These calculated values have been blurred a little, so none is exact

formula & case & method & remark & result \\
\hline
B1 MgO & aluminum–lithium defect pair (Al$_{\mathrm{Mg}}$–Li$_{\mathrm{Mg}}$) & approximate hybrid DFT (HSE06) & - & association energy (energy released on pairing) for Al$_{\mathrm{Mg}}$[+] + Li$_{\mathrm{Mg}}$[-] ⇌ (Al$_{\mathrm{Mg}}$-Li$_{\mathrm{Mg}}$)[0] 0.11 eV \\
baddeleyite-type HfO$_{2}$ & fluorine–vacancy defect pair (F$_{\mathrm{O}}$–Va$_{\mathrm{Hf}}$) & approximate hybrid DFT (HSE06) & the host may rearrange around F_O–v_Hf(-1) & ε(3-/-) − E$_{v}$ 1.66 eV \\
low quartz (SiO$_{2}$) & fluorine at an interstitial site (F$_{\mathrm{i}}$) & approximate hybrid DFT (HSE06) & F_i can rearrange into a lower defect & E$_{c}$ − ε(-/0) 5.67 eV \\
theta-Al$_{2}$O$_{3}$ & magnesium–vacancy defect pair (Mg$_{\mathrm{Al}}$–Va$_{\mathrm{Al}}$) & approximate hybrid DFT (HSE06) & Mg_Al–v_Al can rearrange into a lower defect & ε(2-/-) − E$_{v}$ 1.65 eV \\